Within ML-r2SCAN+rVV10, Ge3PbWSe8S3 (P21/c) (temperature: 300) is found to have a Tr(κL)/3 of the isotopically pure material at 300 K (BTE, r2SCAN functional) of 0.47 W/m-K.

Within ML-r2SCAN, Bi7Sn8GaRb7Cs (P-1) (temperature: 300) is found to have a Tr(κL)/3 of the isotopically pure material at 300 K (BTE, r2SCAN functional) of 0.240 W/m-K.

Within ML-r2SCAN, Cu2La2O5 (Pbam) (300 K) is found to have a κL (isotopically pure) of 2.64 W/m-K.

Within ML-r2SCAN, Y2Sc2In2O9 (I-4) (at 300 K) is found to have a κL (isotopically pure) of 2.88 W/m-K.

Within ML-r2SCAN+rVV10, Cu2MgSnSe4 (Pmn21) is found to have a Tr(κL)/3 of the isotopically pure material at 300 K (BTE, r2SCAN functional) of 4.2 W/m-K.

Within ML-r2SCAN, RaAl2O(BO3)2 (R32) is found to have a Tr(κL)/3 of the isotopically pure material at 300 K (BTE, r2SCAN functional) of 1.70 W/m-K.

In2Ba2Se5 (Pbca) (300 K) was studied in ML-r2SCAN+rVV10, where its κL (isotopically pure) equals 0.81 W/m-K.

Zn8Sn7GeO24 (P21) was studied in ML-r2SCAN, where its Tr(κL)/3 of the isotopically pure material at 300 K (BTE, r2SCAN functional) equals 6.3 W/m-K.